Properties predicted by machine learning for known or invented materials (not first-principles results)

ML-r2SCAN+rVV10 predicts that I4InNaO12 [No. 14] has a hole eff. mass of 5.2 m_e. ML-r2SCAN+rVV10 with HSE06 band edges predicts that 1L antimonene on a NiSi2(111) electrode (remark: this method failed a lab check) has an electron Schottky barrier of 0.89 eV. ML-r2SCAN+rVV10 predicts that RbPWS4 [P21/m] has a CBM effective mass of 1.44 m_e. ML-DFT (r2SCAN) gives Ti5TaZn4 [P4/mmm] a Drude plasma energy ħΩ_p of 2.67 eV. ML-hybrid DFT (HSE06) predicts that amorphous S0.44Ga0.36As0.2 (remark: a learned potential made the glass) has a predicted band gap Eg excluding band-tail states of 2.55 eV. ML-r2SCAN+rVV10 gives the rhombohedral InF3(01-12)/HfO2(110) [Pca2_1] interface (remark: this method failed a lab check) an interface separation energy of 1.74 J m⁻². ML-DFT (r2SCAN) predicts that amorphous Fe0.71Ta0.25Li0.04 (remark: a learned potential made the glass) has an E_form of 0.15 eV atom⁻¹. ML-DFT (r2SCAN) gives Ag3Cu2H17Li12 [No. 15] a CBM effective mass of 0.54 m_e.